crystal	symmetry	theory	result
1L-MoSe2 supported on ZrC (100)	-	ML-r²SCAN+rVV10	unrelaxed work of separation 0.56 J/m²
Ba5Pa4O15	P-3m1, no. 164	ML-HSEsol	electronic permittivity 3.98